Estimates, from a fitted model

Columns: ML-estimated lattice constant c [Angstrom]; ML-estimated formation enthalpy [eV/atom]
LaO4Rb (No. 125) | 8.74, -2.11
P63/mmc Cs3Cd2Br9 | 10.64, -1.52
Ti0.7Ta0.3 (No. 191) | 5.25, -0.02
O9PrRu2Sr3 (No. 194) | 14.36, -2.49
N2O2SiYb2 (No. 164) | 7.78, -2.61
CaCsF6Rh (No. 163) | 7.07, -2.91
DyFeMn4 (No. 191) | 5.80, -0.10
Cl6GeSe4 (No. 138) | 10.58, -0.54
P4/nmm GdNi0.432Co0.288Bi1.91 | 9.20, -0.59
BrCo3Gd5 (No. 193) | 8.05, -0.48
Zr2Al0.25Sn0.75C (No. 194) | 18.36, -0.89
P6322 BPt5 | 6.49, -0.10
AgInSiTe4 (No. 122) | 12.20, -0.25
Ti0.9Sc0.1IrGe (No. 189) | 5.03, -0.80
CdO4Sc (No. 141) | 10.21, -2.01
Br16Cs10Hg3 (No. 87) | 10.82, -1.64
I4/mmm EuIr2Ge2 | 10.91, -0.76
I4/mmm YbGa7.1Cu4.9 | 7.52, -0.26
Cu2S2Zn (No. 164) | 8.30, -0.53
Ti0.6132V0.2628Fe1.914Mo0.21 (No. 194) | 7.27, -0.21
P4/nmm LaAg0.39Au0.61Sb2 | 11.76, -0.82
Cu9In4Nd (No. 140) | 9.04, -0.16
Cr2DyGe2 (No. 139) | 11.35, -0.47
Pb3Ta5 (No. 193) | 6.91, 0.05